formula  symmetry  theory  result
PtAs2S4  Pnma, #62  ML-r2SCAN+rVV10  estimated Eg^dir 1.06 eV
KY(SeO4)2  C2/m, #12  ML-hybrid DFT (HSE06)  estimated Eg^dir 6.08 eV
Y3Pt8As  R3m, #160  ML-DFT (r2SCAN)  N(EF) including spin-orbit coupling 0.504 per eV per atom
Ir2AgZn9  P4/mmm, #123  ML-DFT (r2SCAN)  ε″ (interband, 3 eV) 10.4
Ra2NbO3N  Cmcm, #63  ML-DFT (r2SCAN)  ρ 8.32 g/cm3
Sr2YCu2ScO7  Ima2  ML-r2SCAN+U  Debye sound velocity vD 3.92 km s⁻¹
Ti5AlBi3  P6_3/mcm, #193  ML-DFT (r2SCAN)  elastic stiffness C44 58.6 GPa
Tl6Ge2O7  P-3  ML-DFT (r2SCAN)  ∂Eg/∂p -185 meV/GPa